Output of a DFT surrogate for real and hypothetical materials.

Task: estimate the ML-r²SCAN result for Ba5NiPd3Ag (Cmc2_1).
Answer: predicted band gap 0.0 eV

Q: What does ML-r²SCAN give for Zr9C8Mg2 (R-3m)?
A: The predicted band gap is 0.0 eV.